Machine-learning estimates for materials that may not exist:

The (0001) surface of In2BiSe (P-3m1) was studied in ML-r2SCAN+rVV10, where its workfunction equals 4.89 eV.
glassy SiO2–P2O5–Li2O (87.6 mol% SiO2, 7.9 mol% P2O5, 4.5 mol% Li2O) was studied in ML-r²SCAN (remark: a learned potential made the glass), where its static dielectric constant equals 4.22.
an amorphous SiO2–HfO2 dielectric stack incorporating a layer of La–Te–O with cation fractions of 50% La and 50% Te was studied in ML-r²SCAN (remark: a learned potential made the glass; this method failed a lab check; the HfO2 is largely crystalline), where its threshold voltage shift equals -0.625 V.
Ca5Ga2Bi6 (Pbam) was studied in ML-r2SCAN+rVV10, quasi-harmonic to first order, where its α_V/3 at 300 K (r2SCAN) equals 16.7 ppm/°C.
Within ML-r2SCAN+rVV10, glassy Sr0.36Si0.36Zr0.15W0.13O0.81N0.64 (remark: a learned potential made the glass) is found to have a density of 4.64 g/cm3.
a Si0.15625Ge0.71875Sn0.125/Si1−xGex (x = 0.78125) heterostructure on Si(001) was studied in ML-HSE06 with spin–orbit coupling (remark: this method failed a lab check), where its conduction-band edge of Si0.21875Ge0.78125 above that of Si0.15625Ge0.71875Sn0.125 equals 0.08 eV.
Within ML-r2SCAN+rVV10, a TiC(100) contact to 1L-BiOBr is found to have an unrelaxed work of separation W_sep of 0.33 J/m^2.
Within ML-r²SCAN, the (001) surface of MgSiP2 (C222) is found to have a surface energy of 1.04 J/m^2.
Within ML-r2SCAN+rVV10, the Mg2FeO3Cl bilayer (remark: this method failed a lab check) is found to have a work of separation of 0.314 J/m^2.
RbP3O8 (Pc) was studied in ML-HSE06, where its predicted band gap equals 7.23 eV.
A dilute Bi solute in Cu (P4132) was studied in ML-r²SCAN, where its impurity solution energy relative to its pure element equals 1.73 eV.
Within ML-HSE06 with spin–orbit coupling, CdS0.5Se0.5/Zn0.5625Cd0.3125Mg0.125Se0.375Te0.625 on InP(001) (remark: this method failed a lab check) is found to have a valence-band edge of CdS0.5Se0.5 above that of Zn0.5625Cd0.3125Mg0.125Se0.375Te0.625 of -0.89 eV.